1. TeO2-WO3-TiO2 glass (molar ratio 58:37:5): ML-r2SCAN (remark: a learned potential made the glass) total dielectric constant (electronic + ionic) 22
2. amorphous Ta57Al43 oxide: ML-r2SCAN (remark: a learned potential made the glass) total dielectric constant (electronic + ionic) 13
3. GeO2-Ta2O5 glass (molar ratio 77.3:22.7): ML-r2SCAN (remark: a learned potential made the glass) total dielectric constant (electronic + ionic) 10
4. In2O3-SnO2-SiO2-WO3 glass (molar ratio 56.2:23.4:10.9:9.4): ML-r2SCAN (remark: a learned potential made the glass) total dielectric constant (electronic + ionic) 16
5. amorphous Ta38Ti27W22Zr13 oxide: ML-r2SCAN (remark: a learned potential made the glass) total dielectric constant (electronic + ionic) 19
6. amorphous Zr48Bi26Hf15Fe11 oxide: ML-r2SCAN (remark: a learned potential made the glass) total dielectric constant (electronic + ionic) 23
7. S54Sb29Ge17 glass: ML-r2SCAN (remark: a learned potential made the glass) total dielectric constant (electronic + ionic) 16
8. ZrO2-Al2O3-HfO2 glass (molar ratio 62.1:14.9:23): ML-r2SCAN (remark: a learned potential made the glass) total dielectric constant (electronic + ionic) 19
9. Ge55Sb33Y12 glass: ML-r2SCAN (remark: a learned potential made the glass) total dielectric constant (electronic + ionic) 29
10. Na2O-B2O3-GeO2-SiO2 glass (molar ratio 24.1:21.9:35:19): ML-r2SCAN (remark: a learned potential made the glass) total dielectric constant (electronic + ionic) 6.0
11. ZnO-P2O5 glass (molar ratio 84.4:15.6): ML-r2SCAN (remark: a learned potential made the glass) total dielectric constant (electronic + ionic) 10
12. TeO2-SiO2 glass (40 mol% SiO2, balance TeO2): ML-r2SCAN (remark: a learned potential made the glass) total dielectric constant (electronic + ionic) 12
13. HfO2-La2O3-TiO2 glass (molar ratio 62.4:17.6:20): ML-r2SCAN (remark: a learned potential made the glass) total dielectric constant (electronic + ionic) 22
14. In2O3-GeO2-B2O3 glass (molar ratio 35.6:48.5:15.9): ML-r2SCAN (remark: a learned potential made the glass) total dielectric constant (electronic + ionic) 11
15. ZnO-GeO2 glass (molar ratio 62:38): ML-r2SCAN (remark: a learned potential made the glass) total dielectric constant (electronic + ionic) 11
16. SiO2-SrO glass (molar ratio 74:26): ML-r2SCAN (remark: a learned potential made the glass) total dielectric constant (electronic + ionic) 6.5
17. amorphous C57Mg43 oxynitride with 70% N: ML-r2SCAN (remark: a learned potential made the glass) total dielectric constant (electronic + ionic) 10
18. HfO2-ZrO2-P2O5 glass (molar ratio 70.6:22.5:7): ML-r2SCAN (remark: a learned potential made the glass) total dielectric constant (electronic + ionic) 17
19. Si0.69B0.19Al0.12O1.44N0.27 glass: ML-r2SCAN (remark: a learned potential made the glass) total dielectric constant (electronic + ionic) 4.5
20. S57Se40Ge3 glass: ML-r2SCAN (remark: a learned potential made the glass) total dielectric constant (electronic + ionic) 5.7
21. Te55Ge30Si15 glass: ML-r2SCAN (remark: a learned potential made the glass) total dielectric constant (electronic + ionic) 20
22. SiO2-Y2O3-Al2O3 glass (molar ratio 81.7:16:2.4): ML-r2SCAN (remark: a learned potential made the glass) total dielectric constant (electronic + ionic) 7.3
23. amorphous Al59B33Si8 oxide: ML-r2SCAN (remark: a learned potential made the glass) total dielectric constant (electronic + ionic) 6.4
24. Al2O3-SiO2-ZrO2-SrO glass (molar ratio 41.8:21.3:19.9:17): ML-r2SCAN (remark: a learned potential made the glass) total dielectric constant (electronic + ionic) 10
25. amorphous Si74B10N6O10 at 2.235 g/cm³: ML-r2SCAN (remark: a learned potential made the glass) total dielectric constant (electronic + ionic) 16
26. As38Te26Sb20Ge16 glass: ML-r2SCAN (remark: a learned potential made the glass) total dielectric constant (electronic + ionic) 28
27. amorphous Ge95Ga5 oxide: ML-r2SCAN (remark: a learned potential made the glass) total dielectric constant (electronic + ionic) 5.8
28. SiO2-CaO-ZrO2 glass (molar ratio 45:39:16): ML-r2SCAN (remark: a learned potential made the glass) total dielectric constant (electronic + ionic) 10
29. Ge42As40Se18 glass: ML-r2SCAN (remark: a learned potential made the glass) total dielectric constant (electronic + ionic) 20
30. Ta2O5-SiO2-GeO2 glass (molar ratio 31.6:50:18.4): ML-r2SCAN (remark: a learned potential made the glass) total dielectric constant (electronic + ionic) 9
31. S56Ge32Sb12 glass: ML-r2SCAN (remark: a learned potential made the glass) total dielectric constant (electronic + ionic) 14
32. amorphous Mg59Al22La19 oxynitride with 82% N: ML-r2SCAN (remark: a learned potential made the glass) total dielectric constant (electronic + ionic) 16